Approximate values from a learned model for materials that may not exist (not calculations):

Q: What does ML-r²SCAN give for YVCo2O7 in I-4m2?
A: The minimum lattice thermal conductivity is 1.74 W/(m K).